These calculated values have been blurred a little, so none is exact.

Here the transition level ε(0/−) measured from the VBM for the In-N pair (In_Ga–N_i) in gallium(III) nitride (GaN) (remark: In_Ga–N_i(-1) is lower with its parts further apart) is given by approximate r2SCAN as 2.7 eV.
With the approximate HSE06 functional, the transition level ε(3−/4−) measured from the VBM for the B-C pair (B_Si–C_Si) in β-silicon nitride (P6_3/m, no. 176) (remark: some electrons of B_Si–C_Si(-4) may be the host's own; B_Si–C_Si(-4) may not be converged) works out to about 5.2 eV.
System: a vacancy of Ca next to a vacancy of Ca in CaF2 (Fm-3m) (remark: the host may rearrange around v_Ca–v_Ca(0); the host may rearrange around v_Ca–v_Ca(-1)); functional: approximate r2SCAN; transition level ε(0/−) measured from the VBM: 0.84 eV.
We report the approximate HSE06 transition level ε(0/2−) measured from the VBM for an O monovacancy (V_O) in hafnium orthosilicate (HfSiO4) (I4_1/amd, no. 141) as 5.87 eV.
